# Properties predicted by machine learning for real and hypothetical materials (not simulated directly)

[ML-r2SCAN meta-GGA] VAsO4 (space group Pbcn), (010) surface: ionization potential = 7.7 eV
[ML-r2SCAN meta-GGA] a-Zr₀.₆₆Y₀.₃₄O₁.₄₉₅N₀.₂₂₃ (remark: a learned potential made the glass): static dielectric constant ε_0 = 23
[ML-r2SCAN on a learned potential's paths] USi (space group Cmcm, orthorhombic), silicon diffusion via vacancies, path: the easiest: E_m = 0.7 eV
[ML-r2SCAN+rVV10 with HSE06 band edges] cubic CuI(100)/tetragonal InGaSb₂(001) [zincblende (100)] stack: valence-band offset (film minus the substrate) = -0.6 eV
[ML-r2SCANh] Li₂Ti(CN₂)₃ (space group R3̄c, rhombohedral): static dielectric constant = 29
[ML-r2SCAN+rVV10] amorphous 41.2HfO₂-41.2SiO₂-17.6Al₂O₃ (mol%) (remark: a learned potential made the glass): mass density ρ_m = 5.1 g cm⁻³
[ML-r2SCAN+rVV10] Tl(0001)/orthorhombic perovskite-structured LaScO₃(100) (remark: this method failed a lab check): interfacial cleavage energy = 0.6 J m⁻²
[ML-r2SCAN with hybrid band edges] 4H-SiC covered by a-Al₀.₆Mg₀.₄O₁.₃ (remark: a learned potential made the glass; this method failed a lab check): electron barrier height = 0.7 eV
[ML-r2SCAN meta-GGA] Ba₄Nb₂O₉ (space group P3̄c1, trigonal), (0001) face, from the bulk band edges: ionization potential = 2.8 eV
[ML-r2SCAN meta-GGA] Sc₃Pd₂CuAl₃ (space group P6̄2m, hexagonal): estimated band gap = 0.0 eV
[ML-r2SCAN meta-GGA] ZnSiP₃ (space group P3̄, trigonal): formation enthalpy = -0.2 eV/atom
[ML-r2SCAN+rVV10] K₄NaAuP₂ (space group P6₃/mmc, hexagonal): average electron effective mass = 0.3 m_e
[ML-r2SCAN+rVV10] TaMo₂N₃ (space group P2₁, monoclinic): estimated band gap = 0.0 eV
[ML-r2SCAN meta-GGA] D022-TiNi₃, Ni–Ti exchange defect, charge: 0: formation energy of a pair of neighbouring anti-site defects = 2.0 eV
[ML-r2SCAN meta-GGA] defect pyrochlore NaSbO₃ (remark: without LO-TO splitting): highest-frequency Γ mode without LO–TO splitting = 822 cm^-1
[ML-r2SCAN meta-GGA] KCaPt₆Al₂B₂ (space group P6/mmm, hexagonal), (0001) face: E_vac − E_F = 2.4 eV
[ML-r2SCAN+D3] a-As₁₆Se₈₄ (remark: a learned potential made the glass): estimated electronic band gap ignoring tail states = 1.6 eV
[ML-r2SCAN+rVV10] bilayer CrAg2S4 (remark: this method failed a lab check): reversible work of separation per unit interface area = 0.31 J m⁻²
[ML-r2SCAN meta-GGA] Ti2Ge (space group Pnma) (remark: without LO-TO splitting): highest-frequency Γ mode without LO–TO splitting = 320 cm^-1
[ML-r2SCAN+rVV10] Ba₃AsSb (space group Pm3̄m, cubic): average electron effective mass = 0.3 m_e
[ML-r2SCAN+rVV10 with HSE06 band edges] cubic Nb₃Ge(100)/post-perovskite CaPtO₃(110) stack (remark: this method failed a lab check): n-type Schottky barrier height = 1.9 eV
[ML-r2SCAN+rVV10 with HSE06 band edges] Pnma BaCeO3(010) on P-4m2 InGaP2(100) [zincblende (110)], fit 3: valence-band offset (film minus the substrate) = -1.8 eV
[ML-r2SCAN+rVV10 with HSE06 band edges] SnS₂ monolayer contacted by Ag(100) (remark: this method failed a lab check): n-type Schottky barrier height = 0.1 eV
[ML-r2SCAN+rVV10] Sn(100) on Li2O(111) (antifluorite structure) (remark: this method failed a lab check): interfacial cleavage energy = 0.4 J m⁻²